Rough figures, taken from calculations and perturbed at random

θ-aluminum(III) oxide, migration of the F_{O}–V_{O} pair, q=+3 | approximate HSE06 (remark: The guest and the vacancy have formal charges of one sign, so they may repel, and be kept together only by the definition) | migration energy (E_m) parallel to [0 1 0]: 1.58 eV